Throughout this document, values are a machine-learned model's estimates of what the named functional would produce, not calculations or measurements. Some random noise has been added.

The table lists the estimated HSE06 binding energy (positive if they attract) (between neutral defects) for the B_Ga–P_O complex in beta-gallium oxide (C2/m) as about -0.1 eV.
The estimated HSE06 value of the binding energy (positive if they attract) (between neutral defects) for a nearest-neighbor Na$_{Ge}$–Zr$_{i}$ pair in zinc-blende SiGe (ordered arrangement of the alloy atoms) is 2.9 eV.
We consider an interstitial Zn atom complexed with a Fe-on-Ga substitution in GaN, for which the estimated HSE06 binding energy (positive if they attract) (between neutral defects) is about 2.1 eV.
With the estimated r2SCAN+rVV10 functional, the relaxed work of separation (cost per unit area of detaching the film, with the impurity on the more favourable face) for the nickel monoaluminide (110)/nickel disilicide (110) stack with a sheet density of 1.3e15 fluorine atoms per cm² between the layers (remark: this method has passed no lab check, and failed one on pairs that react) works out to 0.1 J/m2.
Estimated r²SCAN | gold(111) on Si-ended lanthanum oxyorthosilicate (010) with sulfur at a coverage of 2/3 ML where the two meet (remark: not checked against measurements) | work of separation (relaxed, with the impurity staying on whichever surface gives the lower energy) | 0.3 J/m2
Modelling the silver(111)/ε-TaN-type tantalum nitride (10-11) interface after the addition of 7.2e14 titanium atoms per square centimetre (remark: this method has passed no lab check, and failed one on pairs that react) with estimated r2SCAN+rVV10, one finds that the relaxed interfacial work of separation is about 2.7 J/m2.
The estimated HSE06 pairing energy (> 0 is attractive) for neutral pair from neutral constituents for scandium substituting for silicon complexed with a missing germanium atom in zinc-blende Si0.5Ge0.5 (alloy with ordered site occupancy) is about 2.81 eV.
Question: For Br on O's site next to interstitial Ag in HfO2 (Pca21), what is the binding energy (positive if they attract) (between neutral defects) in estimated HSE06? Answer: 0.5 eV.
Within estimated r²SCAN, the segregation energy (dopant energy at the best interface site minus that inside the semiconductor) for indium occupying one Si site sitting between the a-CaO film and the silicon(001) surface (remark: an idealized interface; a learned potential made the glass) comes to -0.31 eV.
Using estimated r²SCAN, we find that the segregation energy for boron on a host lattice site at the interface that silicon(001) forms with hafnium nitride (remark: an idealized interface) is -0.51 eV.
The estimated r²SCAN prediction for the interfacial work of separation of gold(001) on magnesium oxide (001) with 8.8 atoms/nm² of carbon where the two meet (remark: not checked against measurements) is 0.1 J/m2.
The estimated r2SCAN+rVV10 value of the interfacial work of separation for niobium(110)/Ru-ended ruthenium monosilicide (111) with magnesium at a dose of 1.4e15 cm^-2 between film and substrate (remark: this method has passed no lab check, and failed one on pairs that react) is 2.7 J/m2.
The estimated HSE06 functional places the binding energy E_b (positive means attraction) for neutral defects for In substituting for Ge next to vanadium in an interstitial position in zinc blende SiGe (F-43m, an ordered alloy) at 1.55 eV.
Using estimated HSE06, we find that the binding energy (positive if they attract) (between neutral defects) for an indium–aluminum defect pair (InSi–AlSi) in Si (silicon) is about 0.0 eV.
At the estimated HSE06 level, the binding energy (positive = bound) for neutral pair from neutral constituents for an interstitial Ta atom next to Ta on the Ga site in CuAu-I ordered GaInAs2 (P-4m2, ordered arrangement of the alloy atoms) is 1.2 eV.
